ZnP2O6 [C2/c] by ML-HSE06 -> electronic polarisability 8.8 Å³ per formula unit
Bi2Sn2O7 (bismuth stannate) [P1, triclinic] by ML-r2SCAN -> electronic polarisability 21.2 Å³ per formula unit
Ba3ScO4F [I4/mcm] by ML-r2SCAN -> electronic polarisability 17.9 Å³ per formula unit
AlCr4AgS7O [F-43m] by ML-r2SCAN and HSE06 -> electronic polarisability 39.9 Å³ per formula unit